Formula, Symmetry, Method, Remark, Result
amorphous Mg0.5Si0.5O0.91N0.39 on AlGaAs2, -, ML-r²SCAN with hybrid band edges, a learned potential made the glass; this method failed a lab check, CBO (insulator minus the semiconductor) 1.56 eV
Ta2WO7, "C2/c, no. 15", ML-r²SCAN+U+rVV10, -, predicted E_gap 0.69 eV